Compound	Space group	System	Method	Remark	Result
tetragonal Cu2InAlS4	I-42m, #121	tin at the indium position (Sn_In)	ML-DD-RSH-CAM	further charges may be stable	transition level above valence band (0/-1) 1.94 eV
Ti3C2Cl2 contact to monolayer MoS2	-	-	ML-r2SCAN+rVV10 with HSE06 band edges	this method failed a lab check	electron barrier 0.47 eV